compound; method; n-type Schottky barrier [eV]
MgCO3 (10−14)–CuAu (101) interface; ML-r²SCAN+rVV10 with HSE06 band edges; 3.1
Ti(0001) on LaOCl(001) (matlockite structure); ML-r²SCAN+rVV10 with HSE06 band edges; 1.2
BaO-ended BaZrO3 (001)–AgMg (110) interface; ML-r²SCAN+rVV10 with HSE06 band edges; 1.3
Pd(001) on MgSiN2(010) (β-NaFeO2 structure); ML-r²SCAN+rVV10 with HSE06 band edges; 3.4
BP (110)–Hf (0001) interface; ML-r²SCAN+rVV10 with HSE06 band edges; 1.2
Pt3Sn(111) on Si2N2O(110) (sinoite structure); ML-r²SCAN+rVV10 with HSE06 band edges; 4.7
CaTiO3 (100)–Zr (0001) interface; ML-r²SCAN+rVV10 with HSE06 band edges; 0.0
Os(0001) on BaO(001) (rock salt structure); ML-r²SCAN+rVV10 with HSE06 band edges; 2.0
YOF (0001)–Ni (001) interface; ML-r²SCAN+rVV10 with HSE06 band edges; 3.0
Zr-ended SrZrO3 (101)–Y (0001) interface; ML-r²SCAN+rVV10 with HSE06 band edges; 0.7
V(110) on AlF3(10−10) (rhombohedral trifluoride structure); ML-r²SCAN+rVV10 with HSE06 band edges; 3.5
BaSO4 (100)–CuAu (101) interface; ML-r²SCAN+rVV10 with HSE06 band edges; 3.6
SnO (001)–Pt (001) interface; ML-r²SCAN+rVV10 with HSE06 band edges; 0.0
CeO2 (111)–Ti (0001) interface; ML-r²SCAN+rVV10 with HSE06 band edges; 0.7
Cu(001) on LiYF4(101) (scheelite structure); ML-r²SCAN+rVV10 with HSE06 band edges; 4.0
CeO2 (111)–Cu3Au (111) interface; ML-r²SCAN+rVV10 with HSE06 band edges; 0.8
Ti-ended CaTiO3 (010)–Co (0001) interface; ML-r²SCAN+rVV10 with HSE06 band edges; 0.5
Ta2O5 (100)–RuAl (110) interface; ML-r²SCAN+rVV10 with HSE06 band edges; 1.0
La(001) on Ga2O3(100) (β-gallia structure); ML-r²SCAN+rVV10 with HSE06 band edges; -0.1
CaF2 (111)–TiAl (101) interface; ML-r²SCAN+rVV10 with HSE06 band edges; 2.8
rutile-structured GeO2 (101)–Zn (0001) interface; ML-r²SCAN+rVV10 with HSE06 band edges; 0.3
Pt(001) on YAlO3(001) (orthorhombic perovskite structure); ML-r²SCAN+rVV10 with HSE06 band edges; 4.2
Li2O (111)–Cu (001) interface; ML-r²SCAN+rVV10 with HSE06 band edges; 4.6
NaCl (110)–NiAl (110) interface; ML-r²SCAN+rVV10 with HSE06 band edges; 3.0